| crystal | space group | functional | rms Fermi velocity [×10⁵ m/s] |
|---|---|---|---|
| Pt4Co5Zn15Li2 | No. 156 | ML-r²SCAN | 4.84 |
| Pd2Cd4V3Sc3 | No. 123 | ML-r²SCAN | 2.97 |
| Pt5Pd3AgZr3O4 | No. 115 | ML-r²SCAN | 4.71 |
| AlPtMgLa | No. 36 | ML-r²SCAN | 4.50 |
| IrNbTaDy | No. 216 | ML-r²SCAN | 3.91 |
| HfW5Ga3 | P63/mcm | ML-r²SCAN | 3.66 |
| SrSc3Al13Ag2 | Imm2 | ML-r²SCAN | 5.15 |
| Ir4TiZr | No. 71 | ML-r²SCAN | 4.53 |